The ML-estimated elastic constant C33 of SrCd(CO3)2 (room temperature) is 80 GPa.